# Estimates from a network trained on simulations for possibly hypothetical materials

Compound  Space group  Theory  Abbe number
NaNi<sub>2</sub>As<sub>3</sub>O<sub>10</sub>  P-1, triclinic  ML-r2SCAN+U shifted to the HSE06 gap  40.9
lutetium niobium bismuth oxide LuNb<sub>2</sub>BiO<sub>8</sub>  P1, triclinic  ML-r2SCAN shifted to the HSE06 gap  25.0
potassium cesium indium chloride KCs<sub>2</sub>InCl<sub>4</sub>  P2/m, monoclinic  ML-r2SCAN+rVV10 shifted to the HSE06 gap  24.2
Rb2ZrO3  Cmcm  ML-r2SCAN+rVV10 shifted to the HSE06 gap  40.7
francium lanthanum zinc fluoride FrLaZn<sub>2</sub>F<sub>8</sub>  Pba2, orthorhombic  ML-r2SCAN+rVV10 shifted to the HSE06 gap  86
ZnGeF<sub>4</sub>  P-1, triclinic  ML-r2SCAN shifted to the HSE06 gap  34.8
sodium silver cadmium chloride Na<sub>3</sub>Ag<sub>3</sub>CdCl<sub>8</sub>  R-3m, rhombohedral  ML-r2SCAN shifted to the HSE06 gap  38.7
sodium antimonate  Pnma, orthorhombic  ML-r2SCAN shifted to the HSE06 gap  24.2
Cs6ClH3Br2  C2/m  ML-r2SCAN+rVV10 shifted to the HSE06 gap  26.9
strontium lead iodide SrPbI<sub>4</sub>  I4<sub>1</sub>/amd, tetragonal  ML-r2SCAN+rVV10 shifted to the HSE06 gap  12.6
Tl2MgFeF6  Fm-3m  ML-r2SCAN+U shifted to the HSE06 gap  38.6
C<sub>14</sub>H<sub>8</sub>N<sub>2</sub>O<sub>2</sub>  Pca2<sub>1</sub>, orthorhombic  ML-r2SCAN+rVV10 shifted to the HSE06 gap  14.9